ML estimates for materials that may not exist (not first-principles results).

LiAg2 [Cmmm]
functional: ML-r2SCAN
plasma frequency: 7.44 eV

Mg2Ti8GaCuS18 [P3m1]
functional: ML-r2SCAN
plasma frequency: 1.16 eV

CaMgGa [Pmmn]
functional: ML-r2SCAN
plasma frequency: 3.65 eV

Tm6Sc10Sn12Pt3 [Pnma]
functional: ML-r2SCAN
plasma frequency: 1.49 eV

Rb2Ba2LaAu6 [C2/m]
functional: ML-r2SCAN
plasma frequency: 2.67 eV

La2InGe3 [Cmmm]
functional: ML-r2SCAN
plasma frequency: 3.86 eV

Cu15Ag8Sb4Pd5 [Cmmm]
functional: ML-r2SCAN
plasma frequency: 4.76 eV

In2YSn [P4/mmm]
functional: ML-r2SCAN
plasma frequency: 6.76 eV

SmIrCo [P-62m]
functional: ML-r2SCAN
plasma frequency: 2.19 eV

Sc4AlB6 [Cc]
functional: ML-r2SCAN
plasma frequency: 3.06 eV

Mg4IrPt3 [P4/mmm]
functional: ML-r2SCAN
plasma frequency: 5.73 eV

Ta2WRu5B2 [P4/mbm]
functional: ML-r2SCAN
plasma frequency: 3.03 eV